Crystal, Symmetry, System, Functional, Remark, Result
AlGaN (Al fraction 0.1875)/In0.1875Al0.625Ga0.1875N heterojunction on GaN(0001), -, -, ML-HSE06+SOC, this method failed a lab check, ΔE_c (In0.1875Al0.625Ga0.1875N relative to Al0.1875Ga0.8125N) -0.1 eV
VSe2 contact to monolayer α-In2Se3 (tetrahedral In down), -, -, ML-r2SCAN+rVV10 with HSE06 band edges, this method failed a lab check, n-type SBH 1.1 eV
Sr3B2S6, C2/c, Cl on S's site, ML-r2SCAN with HSE06 band edges, further charges may be stable, donor level (1+/0) above E_v 2.4 eV
Mo12ScGd7O48, "Cm, #8", -, ML-r2SCAN meta-GGA, -, ΔH_f -2.7 eV per atom
Re3Hf on an amorphous SiO2 substrate, -, -, ML-r2SCAN meta-GGA, a learned potential made the glass; this method failed a lab check, EWF 3.9 eV
MgAg on an amorphous Al2O3 substrate, -, -, ML-r2SCAN meta-GGA, a learned potential made the glass; this method failed a lab check, EWF 3.5 eV
Ba6La2SeO18, Immm, -, ML-r2SCAN meta-GGA, -, rigidity modulus 40 GPa
Ta2NaKO6, "Fm-3m, #225", -, ML-HSE06 hybrid DFT, -, predicted band gap 3.6 eV
Ge(110) contacted by ErPt2, -, -, ML-r2SCAN with HSE06 band edges, this method failed a lab check; 4f levels left out, n-type SBH 0.5 eV
Lu9Ga2Cu3O18, "Cmmm, #65", -, an ML model of an optimally tuned hybrid with spin-orbit coupling, -, predicted band gap 3.8 eV
low-BaSi2O5, -, "P replacing Si, in the growth that favours it most", ML-r2SCAN with HSE06 band edges, further charges may be stable, midgap formation energy 0.3 eV
C2H4CdBr2N4, P21/c, -, ML-HSE06 hybrid DFT, -, predicted band gap 4.9 eV